Output of a DFT surrogate for materials that may not exist:

compound & symmetry & theory & result \\
\hline
trigonal NaAsSeO$_{6}$ & P312, #149 & ML-r²SCAN & m$_{dh}$* 21.5 m0 \\
monoclinic Ca$_{2}$Ir$_{2}$Ga$_{3}$ & C2/m, #12 & ML-r²SCAN & interband contribution to ε$_{2}$ at 0.75 eV 43.6 \\
rhombohedral Pt$_{2}$CrCo$_{3}$ & R$\bar{3}$m, #166 & ML-r²SCAN & largest sphere-integrated spin magnetic moment 2.45 Bohr magnetons \\
Ac3Al2AsO9 & P-3m1 & ML-r2SCAN+U & E$_{form}$ (SOC) -3.22 eV per atom \\